Machine-learned estimates follow: all values approximate what the named method would give, and none is a calculation or measurement. Some random noise has been added.

In ML-r2SCAN, the segregation energy per dopant atom associated with a substitutional zinc atom at the boundary between Si (111) and a film of ScIr (remark: an idealized interface) is -1.6 eV.
Note that the ML-r2SCAN interfacial segregation energy (energy at the preferred interface site, taking the semiconductor interior as zero) for the ErSi (CrB type)/SiGe (001) heterointerface hosting a single aluminum interstitial (remark: an idealized interface) is -2.64 eV.
What does ML-r2SCAN give for the minimum segregation energy (interface minus semiconductor interior, at the most favourable site) of aluminum on a host lattice site in the interfacial region of PdTe/Si (111) (remark: an idealized interface)? -1.46 eV.
This section concerns the O_i defect at the junction of Na (bcc) and Si (110) (remark: an idealized interface), whose interface segregation energy in ML-r2SCAN is -1.50 eV.
With ML-r2SCAN, the energy of segregation (dopant at the optimal interface site minus dopant in the semiconductor) for a single hydrogen interstitial at the interface of Ni2B on Si (111) (remark: an idealized interface) is -1.0 eV.
What does ML-r2SCAN give for the segregation energy per dopant atom of an extra aluminum atom between lattice sites at the interface of Ta5Si3 (relaxed from COD 1528331) on Ge (001) (remark: an idealized interface)? -2.8 eV.
Q: What is the ML-r2SCAN best-site segregation energy for the Al_i defect sitting between the alpha-FeSi2 film and the SiGe (001) surface (remark: an idealized interface)? A: -2.53 eV.
With ML-r2SCAN, the interface segregation energy for an extra nitrogen atom between lattice sites placed at the AuGa (relaxed from COD 9008926)-on-Ge (110) interface (remark: an idealized interface) is about -2.8 eV.
For reference, the ML-r2SCAN segregation energy (best interface site versus semiconductor bulk, negative values favour pile-up) for an interface between Ti5Ge3 and SiGe (110) containing a substitutional nitrogen atom (remark: an idealized interface) is -3.9 eV.
Density functional theory with ML-r2SCAN puts the segregation energy for the indium-on-Si substitution at the buried interface of Ti2Pd3-covered Si (001) (remark: an idealized interface) at about -1.6 eV.
Question: For the IrSn/Si (001) interface with one tungsten atom in an interstitial position (remark: an idealized interface), what is the bulk-to-interface segregation energy in ML-r2SCAN? Answer: -2.7 eV.
The ML-r2SCAN value of the interface segregation energy for substitutional tellurium at the Si (001) face beneath a layer of WNi4 (relaxed from COD 1523560) (remark: an idealized interface) is -1.7 eV.
The ML-r2SCAN result for the interface segregation energy (lowest-energy interface site minus semiconductor bulk site) of the In_Si substitutional defect at the interface between Lu3Si5 and Si (111) (remark: an idealized interface) is about -1.2 eV.
What does ML-r2SCAN give for the interface segregation energy (referenced to the dopant inside the semiconductor, negative if the best interface site attracts it) of the vanadium interstitial at the SiGe (110) face beneath a layer of RhGe (remark: an idealized interface)? -1.44 eV.
Here the segregation energy (final minus initial energy as the dopant leaves the semiconductor interior for the best interface site) for one lithium atom in an interstitial position at the Ge (001) face beneath a layer of Ga2O3 (remark: an idealized interface; a learned potential made the glass) is given by ML-r2SCAN as -3.0 eV.
